Estimated by a model fitted to DFT

{"formula": "Mo2N(100)/Rh(111) interface", "xc": "ML-r2SCAN+rVV10", "remark": "this method has passed no lab check, and failed one on pairs that react", "work of separation [J/m²]": 4.19}
{"formula": "WSi-terminated W5Si3(110)/Al(111) interface", "xc": "ML-r2SCAN+rVV10", "remark": "this method has passed no lab check, and failed one on pairs that react", "work of separation [J/m²]": 3.6}